BeHgTe₂ (space group Pmc2₁), absolute temperature 300 K | ML-r²SCAN+rVV10 | coherence contribution to lattice thermal conductivity in percent: 3.0
InNaCs₂F₆ (space group R3̄m), absolute temperature 300 K | ML-r2SCAN | coherence contribution to lattice thermal conductivity in percent: 21.5
LuNaCl₄ (space group Immm), absolute temperature 300 K | ML-r²SCAN+rVV10 | coherence contribution to lattice thermal conductivity in percent: 15.0
Sr₂SiTe₂S₂ (space group P2₁/m), absolute temperature 300 K | ML-r²SCAN+rVV10 | coherence contribution to lattice thermal conductivity in percent: 12.4
Cu₂Mg₂Sr₃Sb₄ (space group P3̄m1), absolute temperature 300 K | ML-r²SCAN+rVV10 | coherence contribution to lattice thermal conductivity in percent: 3.3
Fe₉O₁₄ (space group P2₁/c), absolute temperature 300 K | ML-r²SCAN+U | coherence contribution to lattice thermal conductivity in percent: 15.2
AgC (space group P4/mmm), absolute temperature 300 K | ML-r2SCAN | coherence contribution to lattice thermal conductivity in percent: 3.4
LaTeI (space group C2/m), absolute temperature 300 K | ML-r²SCAN+rVV10 | coherence contribution to lattice thermal conductivity in percent: 4.0
PaKCs₂Se₄ (space group P2/m), absolute temperature 300 K | ML-r²SCAN+rVV10 | coherence contribution to lattice thermal conductivity in percent: 12.0
ScAgCaS₃ (space group Cmcm), absolute temperature 300 K | ML-r²SCAN+rVV10 | coherence contribution to lattice thermal conductivity in percent: 24.1
Ga3YO6 (space group R-3), at 300 K | ML-r2SCAN | coherence contribution to lattice thermal conductivity in percent: 17.7
KGeOP (space group Pca2₁), absolute temperature 300 K | ML-r2SCAN | coherence contribution to lattice thermal conductivity in percent: 8.8
Zr₆Si₂O₁₅ (space group Cm), absolute temperature 300 K | ML-r2SCAN | coherence contribution to lattice thermal conductivity in percent: 14.3
NaAg4F7 (space group P1), at 300 K | ML-r2SCAN | coherence contribution to lattice thermal conductivity in percent: 38.5
NiAgSbS₃ (space group P2₁2₁2₁), absolute temperature 300 K | ML-r²SCAN+rVV10 | coherence contribution to lattice thermal conductivity in percent: 13.7
MoCa₂O₄ (space group C2/c), absolute temperature 300 K | ML-r²SCAN+rVV10 | coherence contribution to lattice thermal conductivity in percent: 8.7